Estimates for ideal, clean interfaces

When a NiS (112̄0)/Ca₄P₂O (001) junction is calculated with ML-predicted r²SCAN+rVV10 (remark: this method failed a lab check: work of separation), the W_sep is 1.21 J m⁻².
When a SnTe (110)/Sr₃BiN (110) junction is calculated with ML-predicted r²SCAN+rVV10, the W_sep is 0.71 J m⁻².
When I4/mcm SrS2(112) on P3121 Te(10-10) is calculated with ML-predicted r²SCAN+rVV10, the W_sep is 0.51 J m⁻².
We ran ML-predicted r²SCAN+rVV10 on a KHgF₃ (110)/NaCl (110) junction and found that its W_sep is 0.62 J m⁻².